Machine-learning estimates, not calculations

m-HfO₂, Cu–W complex (Cuᵢ–W_Hf) by surrogate hybrid DFT (HSE06) (remark: shallow levels aren't counted) → (+3/+2) thermodynamic transition level above the valence band edge 2.59 eV
hexagonal La₂O₃, H–Mg complex (Hᵢ–Mg_La) by ML-estimated hybrid DFT (HSE06) (remark: shallow levels aren't counted) → (0/-2) thermodynamic transition level above the valence band edge 3.65 eV
bixbyite In2O3 [Ia-3], Mg on In's site next to Y on In's site by surrogate hybrid DFT (HSE06) (remark: shallow levels aren't counted) → (+1/0) thermodynamic transition level above the valence band edge 0.47 eV
α-quartz GeO₂ [P3₁21], Cu–Co complex (Cuᵢ–Coᵢ) by surrogate hybrid DFT (HSE06) (remark: shallow levels aren't counted) → (+2/0) thermodynamic transition level above the valence band edge 3.64 eV
monoclinic ZrO₂, Cu–Y complex (Cuᵢ–Y_Zr) by ML-estimated hybrid DFT (HSE06) (remark: shallow levels aren't counted) → (0/-2) thermodynamic transition level above the valence band edge 4.76 eV
GaAs, Zr–Si complex (Zr_Ga–Si_Ga) by ML-estimated hybrid DFT (HSE06) (remark: shallow levels aren't counted) → (+2/0) thermodynamic transition level above the valence band edge 1.33 eV
ZrSiO4 [I41/amd], La on Zr's site next to Na on Si's site by ML-predicted hybrid DFT (HSE06) (remark: shallow levels aren't counted) → (+1/0) thermodynamic transition level above the valence band edge 0.58 eV
Ge, O–N complex (O_Ge–N_Ge) by ML-hybrid DFT (HSE06) (remark: shallow levels aren't counted) → (0/-1) thermodynamic transition level above the valence band edge 0.68 eV
α-quartz SiO₂, Li–Al complex (Liᵢ–Al_Si) by estimated hybrid DFT (HSE06) (remark: shallow levels aren't counted) → (+1/0) thermodynamic transition level above the valence band edge 0.31 eV
alpha-Al₂O₃, Zr–S complex (Zr_Al–S_O) by surrogate hybrid DFT (HSE06) (remark: shallow levels aren't counted) → (0/-1) thermodynamic transition level above the valence band edge 7.09 eV
InGaZnO₄ [P2/m], Re–Ba complex (Re_Zn–Ba_Zn), ordered alloy by surrogate hybrid DFT (HSE06) (remark: shallow levels aren't counted) → (+2/+1) thermodynamic transition level above the valence band edge 2.61 eV
Si₂N₂O [Cmc2₁], S–Mg complex (S_N–Mg_Si) by surrogate hybrid DFT (HSE06) (remark: shallow levels aren't counted) → (0/-1) thermodynamic transition level above the valence band edge 1.51 eV
ordered Hf₀.₅Zr₀.₅O₂ [Pc], H–Ge complex (Hᵢ–Ge_Hf), ordered alloy by ML-hybrid DFT (HSE06) (remark: shallow levels aren't counted) → (+1/-1) thermodynamic transition level above the valence band edge 3.71 eV
CaF2 [Fm-3m], Ca on F's site next to interstitial N by ML-hybrid DFT (HSE06) (remark: shallow levels aren't counted) → (+3/+2) thermodynamic transition level above the valence band edge 2.95 eV
GaN, Fe–Cl complex (Feᵢ–Cl_N) by ML-estimated hybrid DFT (HSE06) (remark: shallow levels aren't counted) → (+3/+2) thermodynamic transition level above the valence band edge 1.37 eV
ZnO, Cr–Ga complex (Crᵢ–Ga_Zn) by ML-estimated hybrid DFT (HSE06) (remark: shallow levels aren't counted) → (+3/+2) thermodynamic transition level above the valence band edge 0.97 eV
4H-SiC, Li–F complex (Liᵢ–Fᵢ) by estimated hybrid DFT (HSE06) (remark: shallow levels aren't counted) → (+2/0) thermodynamic transition level above the valence band edge 0.56 eV
beta-Si₃N₄, Si–Nb complex (Si_N–Nb_Si) by ML-predicted hybrid DFT (HSE06) (remark: shallow levels aren't counted) → (0/-1) thermodynamic transition level above the valence band edge 3.76 eV
cubic BAs [F-43m], As on B's site next to I on As's site by ML-estimated hybrid DFT (HSE06) (remark: shallow levels aren't counted) → (+2/0) thermodynamic transition level above the valence band edge 1.26 eV
AlAs, H–Fe complex (Hᵢ–Fe_Al) by ML-hybrid DFT (HSE06) (remark: shallow levels aren't counted) → (+1/0) thermodynamic transition level above the valence band edge 0.38 eV
Si, Fe–Fe complex (Feᵢ–Feᵢ) by ML-hybrid DFT (HSE06) (remark: shallow levels aren't counted) → (+2/+1) thermodynamic transition level above the valence band edge 0.39 eV
ZnSe, F–Nb complex (Fᵢ–Nb_Zn) by estimated hybrid DFT (HSE06) (remark: shallow levels aren't counted) → (0/-1) thermodynamic transition level above the valence band edge 2.29 eV
zinc-blende GaSb [F-43m], Sc on Ga's site next to interstitial Mn by surrogate hybrid DFT (HSE06) (remark: shallow levels aren't counted) → (+2/+1) thermodynamic transition level above the valence band edge 0.08 eV
BN [F4̄3m], K–F complex (Kᵢ–Fᵢ) by ML-estimated hybrid DFT (HSE06) (remark: shallow levels aren't counted) → (+1/0) thermodynamic transition level above the valence band edge 0.72 eV